ML-r2SCAN with HSE06's shift gives a-Ge22Si44As18S16 (at.%) (remark: a learned potential made the glass; this method failed a lab check) an estimated Tauc gap of 1.09 eV.